Values estimated by a neural network for known or invented materials (not calculations)

At the ML-r²SCAN level, a-Si0.54Ta0.35Al0.11O2.12 (remark: a learned potential made the glass) shows an estimated electronic band gap taking tail states into account of 3.84 eV.
At the ML-HSE06 level, a-Si0.58Mg0.23Ta0.13Ti0.06O1.835 (remark: a learned potential made the glass) shows an estimated electronic band gap taking tail states into account of 4.70 eV.
According to ML-HSE06, a-AlSiLaOxNy (Al:Si:La = 73:24:3, O:N = 63:37) (remark: a learned potential made the glass) has an estimated electronic band gap taking tail states into account of 4.11 eV.
At the ML-HSE06 level, a-Mg0.4Si0.24La0.18Sc0.18O1.42 (remark: a learned potential made the glass) shows an estimated electronic band gap taking tail states into account of 5.35 eV.